# ML estimates for materials that may not exist

We ran ML-r2SCAN meta-GGA on RuLa$_2$Ca$_2$ in P4/mmm and found that its optical absorption per unit volume of a small spherical particle in water between 400 and 700 nm is 25 μm²/μm³.